Estimates, from a fitted model

For each compound: ML-estimated volume per atom [Å³]; ML-estimated thermal conductivity [W/(cm K)]; ML-estimated Debye temperature [K]
potassium sulfide KS2 (I-42d) = 27 0.013 214
K2MnGaF7 = 14.4 0.022 385
Cr4.2O0.8Si3 = 11.9 0.052 624
EuSi7H2O9 = 14.9 0.043 421
LaH7Ru4S2O2 = 11.0 0.024 329
TeAsPd = 21 0.16 235
scandium chromium silver selenide Sc5.76Cr0.24AgSe2 = 21 0.019 299
CsSeNO2 (P21/c) = 21 0.011 162
AsCRhF11 = 13.6 0.012 208
RbGd5H4O10 = 12.9 0.019 340
Ba4Sr2Mg6PF21 = 14.3 0.014 376
Ba2B5FO9 = 12.0 0.021 446
Sc4MnCl6 = 22 0.016 292
tantalum silver oxide Ta5Ag3O14 = 12.3 0.024 308
CdGe2MgTb2 = 22 0.043 307
SnSb2C6H18F4 = 11.4 0.013 206
CO4Sr2 = 14.5 0.022 359
H18C6Sb2GeF4 = 11.2 0.014 208
AlC5Cl8H3OSi (P21/c) = 20 0.013 182
Eu3Sb12Mo4 = 25 0.033 220
As2NbGa = 18.6 0.14 332
GdLaGe = 28 0.035 223
C8H4F4INa2 = 13.8 0.016 222
barium samarium cobalt oxide BaSmCoO4 = 14.0 0.023 369